{"formula": "chlorine in palladium at 650 K", "xc": "ML-r²SCAN", "free energy of segregation to grain boundaries [eV]": -0.85}
{"formula": "technetium in silver at 450 K", "xc": "ML-r²SCAN", "free energy of segregation to grain boundaries [eV]": -0.04}
{"formula": "Si solute in hcp Co at 900 K", "xc": "ML-r²SCAN", "free energy of segregation to grain boundaries [eV]": -0.25}
{"formula": "boron in aluminum at 550 K", "xc": "ML-r²SCAN", "free energy of segregation to grain boundaries [eV]": -0.82}
{"formula": "magnesium in nickel at 450 K", "xc": "ML-r²SCAN", "free energy of segregation to grain boundaries [eV]": -0.59}
{"formula": "silicon in cobalt at 600 K", "xc": "ML-r²SCAN", "free energy of segregation to grain boundaries [eV]": -0.29}
{"formula": "carbon in rhodium at 650 K", "xc": "ML-r²SCAN", "free energy of segregation to grain boundaries [eV]": -0.75}
{"formula": "iodine in tungsten at 450 K", "xc": "ML-r²SCAN", "free energy of segregation to grain boundaries [eV]": -2.38}